{"compound": "(11-20) trigonal Ni2MoO6 surface", "space_group": "P-31m, No. 162", "method": "ML-r2SCAN+rVV10", "ionization energy [eV]": 6.94}
{"compound": "(2 1 0) tetragonal nickel tantalate surface", "space_group": "P42/mnm, No. 136", "method": "ML-r²SCAN", "ionization energy [eV]": 7.04}
{"compound": "(1 0 0) monoclinic CuAsSe2 surface", "space_group": "C2/c, No. 15", "method": "ML-r2SCAN+rVV10", "ionization energy [eV]": 4.85}
{"compound": "(0001) trigonal BSeCl surface", "space_group": "P-3m1, No. 164", "method": "ML-r2SCAN+rVV10", "ionization energy [eV]": 6.32}
{"compound": "(0 1 1) orthorhombic CaAg2SiO4 surface", "space_group": "I222, No. 23", "method": "ML-r²SCAN", "ionization energy [eV]": 4.51}
{"compound": "K3GeTe3", "space_group": "C2/c", "system": "(13-2) surface", "method": "ML-r²SCAN", "ionization energy [eV]": 3.89}
{"compound": "(1 0 0) tetragonal LiY2Mg3AlS8 surface", "space_group": "I-4, No. 82", "method": "ML-r²SCAN", "ionization energy [eV]": 6.19}
{"compound": "K3Na3CdCl8", "space_group": "R-3m", "system": "(10-14) surface", "method": "ML-r2SCAN+rVV10", "ionization energy [eV]": 6.51}
{"compound": "Cs2GeO3", "space_group": "Cmcm", "system": "(110) surface", "method": "ML-r²SCAN", "ionization energy [eV]": 3.38}
{"compound": "Cs3In2P3", "space_group": "P21/m", "system": "(100) surface", "method": "ML-r²SCAN", "ionization energy [eV]": 2.11}
{"compound": "CsRhS2", "space_group": "R-3m", "system": "(10-14) surface", "method": "ML-r²SCAN", "ionization energy [eV]": 3.37}
{"compound": "(0001) trigonal AcBiOF4 surface", "space_group": "P3m1, No. 156", "method": "ML-r²SCAN", "ionization energy [eV]": 6.65}
{"compound": "(1 0 -1) monoclinic LaBi7Se12 surface", "space_group": "P21/m, No. 11", "method": "ML-r2SCAN+rVV10", "ionization energy [eV]": 5.18}
{"compound": "(1 1 2) tetragonal YPaO4 surface", "space_group": "I41/amd, No. 141", "method": "ML-r²SCAN", "ionization energy [eV]": 6.64}
{"compound": "(1 0 0) orthorhombic Y6Hg6Sb3P19 surface", "space_group": "Pnma, No. 62", "method": "ML-r2SCAN+rVV10", "ionization energy [eV]": 4.75}
{"compound": "(0001) rhombohedral NaLiBi2S2Se2 surface", "space_group": "R-3m, No. 166", "method": "ML-r2SCAN+rVV10", "ionization energy [eV]": 4.37}